Surrogate-model predictions

Crystal, Space group, Case, Theory, Remark, Result
m-ZrO₂, -, Clᵢ-Ca_Zr, ML-HSE06, shallow levels aren't counted, (-1/-2) CTL above the VBM 2.84 eV
rhombohedral perovskite LaAlO₃, -, P_Al-C_Al, ML-HSE06, shallow levels aren't counted, (+1/-1) CTL above the VBM 4.62 eV
wurtzite ZnO, P6₃mc, Fe_Zn-Cd_Zn, ML-HSE06, shallow levels aren't counted, (+1/0) CTL above the VBM 1.84 eV
diamond cubic Si, Fd-3m, Liᵢ-Cuᵢ, ML-estimated HSE06, shallow levels aren't counted, (+1/0) CTL above the VBM 0.93 eV
bixbyite Sc₂O₃, -, Ti_Sc-Hf_Sc, surrogate HSE06, shallow levels aren't counted, (-1/-2) CTL above the VBM 5.47 eV
4H-SiC, -, Mg_Si-B_Si, ML-predicted HSE06, shallow levels aren't counted, acceptor ionization energy (0/-1) 0.7 eV
wurtzite GaN, P6₃mc, Oᵢ-Fᵢ, ML-predicted HSE06, shallow levels aren't counted, (+1/0) CTL above the VBM 0.78 eV
α-Ge, -, Mo_Ge-Bi_Ge, ML-predicted HSE06, shallow levels aren't counted, (+1/0) CTL above the VBM 0.67 eV
θ-Al₂O₃, -, N_O-Ga_O, ML-predicted HSE06, shallow levels aren't counted, (-1/-2) CTL above the VBM 4.79 eV
hexagonal BN, -, B_N-Ag_B, surrogate HSE06, shallow levels aren't counted, (+3/+2) CTL above the VBM 0.21 eV
bixbyite In₂O₃, Ia-3, Hf_In-Ba_In, ML-predicted HSE06, shallow levels aren't counted, (+1/0) CTL above the VBM 0.51 eV
α-quartz SiO₂, -, Na_Si-As_Si, surrogate HSE06, shallow levels aren't counted, (+2/+1) CTL above the VBM 0.52 eV
C, Fd-3m, Ge on C's site next to H on C's site, ML-predicted HSE06, shallow levels aren't counted, acceptor ionization energy (0/-1) 0.66 eV
zinc-blende InP, F-43m, Cl on P's site next to Se on P's site, ML-estimated HSE06, shallow levels aren't counted, (+3/+1) CTL above the VBM 0.8 eV
cubic Y₂O₃, Ia-3, Naᵢ-Mnᵢ, ML-predicted HSE06, shallow levels aren't counted, (+2/+1) CTL above the VBM 3.35 eV
ceria (CeO2), Fm-3m, C on Ce's site next to interstitial F, ML-HSE06, shallow levels aren't counted, (-1/-3) CTL above the VBM 3.13 eV